Task: estimate the ML-r2SCAN result for SrZrC₂SeO₉ [Pnma].
Answer: mean electron effective mass 4 electron masses

Q: What does ML-r2SCAN+rVV10 give for NaRhCl₄ [C2/c]?
A: The mean electron effective mass is 4 electron masses.

Task: estimate the ML-r2SCAN result for Lu₅Cr₃NiO₁₆ [P1̄].
Answer: mean electron effective mass 5 electron masses

Q: What does ML-r2SCAN+rVV10 give for C18H21O6P [P-62m]?
A: The mean electron effective mass is 7 electron masses.

Q: What does ML-r2SCAN give for RbYTa₂O₇ [P4/mmm]?
A: The mean electron effective mass is 0.5 electron masses.

Q: What does ML-r2SCAN+U give for CuSrP2O7 [C2]?
A: The mean electron effective mass is 20 electron masses.

Task: estimate the ML-r2SCAN result for K₂NaRuO₅ [P3₁].
Answer: mean electron effective mass 13 electron masses

Q: What does ML-r2SCAN+rVV10 give for Cu₂Mg₃S₄ [R3̄m]?
A: The mean electron effective mass is 0.3 electron masses.